Approximate values from a learned model for possibly hypothetical materials.

We ran ML-r2SCAN meta-GGA on a neutral Mn-site vacancy in In1 Mn3 in P63/mmc, no. 194 (Mn-rich conditions) and found that its ΔE_f is 0.84 eV.
We ran ML-r2SCAN meta-GGA on the (001) surface of AgMnGe in Pnma and found that its vacuum work function is 4.34 eV.
When H8 Mg5 O9 in P-3m1, no. 164 is calculated with ML-r2SCAN+rVV10, the bulk modulus B_0 is 62 GPa.
When the (130) surface of Ag2 Ge1 Sr1 Te4 in I222, no. 23 is calculated with ML-r2SCAN+rVV10, the E_surf is 0.36 J/m^2.
When BN(0001) [P63/mmc] covered by Ir(100) [Fm-3m] is calculated with ML-r2SCAN+rVV10 (remark: this method failed a lab check), the work of separation per unit area is 0.56 J/m^2.
We ran ML-r2SCAN+rVV10 on Ge–As–Sb–Se glass (15 at.% Ge, 13 at.% As, 4 at.% Sb and 68 at.% Se) (remark: a learned potential made the glass) and found that its Young's modulus E is 14.2 GPa.
When BaMgPF in P4/nmm is calculated with ML-r2SCAN and HSE06, the static dielectric constant ε_0 is 12.6.
When copper(II) chromite in Fm-3m, no. 225 is calculated with ML-r2SCAN, quasi-harmonic to first order, the r2SCAN-calculated average linear thermal expansivity at T = 300 K is 7.5 ppm/K.
We ran ML-r2SCAN+U on Ca1 O8 P2 V2 in C2/c, no. 15 and found that its electron effective mass is 0.83 m_e.
We ran ML-r2SCAN meta-GGA on As1 La1 S2 in R3m, no. 160 and found that its electron effective mass is 0.56 m_e.
We ran ML-r2SCAN meta-GGA on N1 Pt1 Zn2 in I-4m2, no. 119 and found that its bulk modulus B_0 is 162 GPa.
We ran ML-r2SCAN+rVV10 on F4 K1 O2 in C2/m, no. 12 and found that its electron effective mass is 6.3 m_e.
We ran ML-r2SCAN meta-GGA on Cl1 Li1 Mg2 N3 Ta1 in Amm2, no. 38 and found that its static dielectric constant ε_0 is 32.3.
When Ni3Si on top of GaSb(100) is calculated with ML-r2SCAN with HSE06 band edges (remark: this method failed a lab check), the barrier height Φ_Bn is 0.41 eV.
When the (01-12) surface of Mg2 P2 Zn1 in P3m1, no. 156 (from the bulk band edges) is calculated with ML-r2SCAN meta-GGA, the VBM depth below vacuum is 4.43 eV.
We ran ML-r2SCAN meta-GGA on TaGe2 on O-terminated diamond(110) and found that its γ_int is -0.95 J/m^2.